Estimates from a network trained on simulations for known or invented materials (not first-principles results)

Task: estimate the ML-r2SCAN result for NiHg6Pb3SeO10 in P3221.
Answer: E(VB) − E(VB−1) in the spin channel of the valence-band maximum 0.063 eV